## Pt2Si/AlN(0001) interface
ML-r²SCAN with HSE06 band edges results
remark: this method failed a lab check
electron barrier height: 2.96 eV

## RuGa/Si(111) interface, with In segregated at the interface
ML-r²SCAN with HSE06 band edges results
remark: this method failed a lab check
electron barrier height: 0.66 eV

## LaRh2/SiGe(110) interface
ML-r²SCAN with HSE06 band edges results
remark: this method failed a lab check
electron barrier height: 0.71 eV

## CaAu5/AlN(000-1) interface
ML-r²SCAN with HSE06 band edges results
remark: this method failed a lab check
electron barrier height: 2.54 eV

## ZrAg/Cd2SeTe(110) interface
ML-r²SCAN with HSE06 band edges results
remark: this method failed a lab check
electron barrier height: -0.28 eV

## Ti2Pd3/CdTe(001) interface
ML-r²SCAN with HSE06 band edges results
remark: this method failed a lab check
electron barrier height: 0.41 eV

## YPt3 on BAs(001)
ML-r²SCAN with HSE06 band edges results
remark: this method failed a lab check
electron barrier height: 1.33 eV

## Zr3Au/3C-SiC(001) interface
ML-r²SCAN with HSE06 band edges results
remark: this method failed a lab check
electron barrier height: 0.30 eV

## VH2/AlN(10-10) interface
ML-r²SCAN with HSE06 band edges results
remark: this method failed a lab check
electron barrier height: 2.42 eV

## PdCu/Si(110) interface
ML-r²SCAN with HSE06 band edges results
remark: this method failed a lab check
electron barrier height: 0.58 eV

## VB2/AlGaAs2(001) interface
ML-r²SCAN with HSE06 band edges results
remark: this method failed a lab check
electron barrier height: 0.86 eV

## SrGe/GaN(000-1) interface
ML-r²SCAN with HSE06 band edges results
remark: this method failed a lab check
electron barrier height: 1.52 eV

## ScP/SiGe(001) interface
ML-r²SCAN with HSE06 band edges results
remark: this method failed a lab check
electron barrier height: 0.45 eV

## TiTe/Si(001) interface, with Pt segregated at the interface
ML-r²SCAN with HSE06 band edges results
remark: this method failed a lab check
electron barrier height: 0.43 eV

## HfN/GaP(001) interface
ML-r²SCAN with HSE06 band edges results
remark: this method failed a lab check
electron barrier height: 1.13 eV

## NiAs on GaSb(110)
ML-r²SCAN with HSE06 band edges results
remark: this method failed a lab check
electron barrier height: 0.35 eV